## Ca(ClO4)2 (Fddd)
ML-DFT (r2SCAN) results
remark: without LO-TO splitting
top optical phonon: 1232 cm⁻¹

## F7 Pb1 Sc1 (P2₁/m, #11)
ML-DFT (r2SCAN) results
remark: without LO-TO splitting
top optical phonon: 604 cm⁻¹

## Al8 In7 Ir1 O24 (P3̄m1, #164)
ML-DFT (r2SCAN) results
remark: without LO-TO splitting
top optical phonon: 803 cm⁻¹

## SrZnTe2W2F2 (P4mm)
ML-r2SCAN+rVV10 results
remark: without LO-TO splitting
top optical phonon: 315 cm⁻¹

## Cu3 Fe1 O6 (Ia3̄, #206)
ML-r2SCAN+U results
remark: without LO-TO splitting
top optical phonon: 609 cm⁻¹

## Ca3 Hf2 Mo3 O10 (C2/m, #12)
ML-DFT (r2SCAN) results
remark: without LO-TO splitting
top optical phonon: 687 cm⁻¹

## La1 O6 Rb1 Se2 (C2/c, #15)
ML-r2SCAN+rVV10 results
remark: without LO-TO splitting
top optical phonon: 867 cm⁻¹

## Ca1 Ni2 O3 (P3̄m1, #164)
ML-r2SCAN+U results
remark: without LO-TO splitting
top optical phonon: 549 cm⁻¹

## C₆H₆N₉Na₃O₃ (P6̄2c, #190)
ML-r2SCAN+rVV10 results
remark: without LO-TO splitting
top optical phonon: 3634 cm⁻¹

## In2 Te6 Zn3 (C2, #5)
ML-HSEsol results
remark: without LO-TO splitting
top optical phonon: 195 cm⁻¹

## NaNiO2 (I41md)
ML-r2SCAN+U results
remark: without LO-TO splitting
top optical phonon: 627 cm⁻¹

## Li8 O6 Zr1 (P6₃cm, #185)
ML-DFT (r2SCAN) results
remark: without LO-TO splitting
top optical phonon: 747 cm⁻¹

## Co2 Ga1 Nb2 Sb1 (I4̄2d, #122)
ML-DFT (r2SCAN) results
remark: without LO-TO splitting
top optical phonon: 292 cm⁻¹

## ordered Sr₀.₅Ba₀.₅S (P6̄2m, #189)
ML-r2SCAN+rVV10 results
remark: without LO-TO splitting
top optical phonon: 245 cm⁻¹

## Cu3 Ge4 Sm3 (Iba2, #45)
ML-DFT (r2SCAN) results
remark: without LO-TO splitting
top optical phonon: 240 cm⁻¹

## Ca1 Ni1 O6 Pb1 Ti1 (Pm, #6)
ML-r2SCAN+U results
remark: without LO-TO splitting
top optical phonon: 701 cm⁻¹

## In4 La1 S8 Sn1 (R3m, #160)
ML-r2SCAN+rVV10 results
remark: without LO-TO splitting
top optical phonon: 307 cm⁻¹

## Cr2 O5 Pt1 (Pna2₁, #33)
ML-r2SCAN+U results
remark: without LO-TO splitting
top optical phonon: 727 cm⁻¹

## Cl4 K3 O1 Rb3 (P2₁, #4)
ML-DFT (r2SCAN) results
remark: without LO-TO splitting
top optical phonon: 313 cm⁻¹

## Ba2 O6 Te1 Zn1 (C2/m, #12)
ML-PBE0 results
remark: without LO-TO splitting
top optical phonon: 745 cm⁻¹

## RbSc5Te8 (C2/m)
ML-r2SCAN+rVV10 results
remark: without LO-TO splitting
top optical phonon: 272 cm⁻¹

## Mg2GaSi (P21/m)
ML-DFT (r2SCAN) results
remark: without LO-TO splitting
top optical phonon: 344 cm⁻¹

## Zn2SnO2Se2 (I4/mmm)
ML-DFT (r2SCAN) results
remark: without LO-TO splitting
top optical phonon: 486 cm⁻¹

## F6 Ho1 La1 (Fm3̄m, #225)
ML-r2SCAN0 results
remark: without LO-TO splitting
top optical phonon: 560 cm⁻¹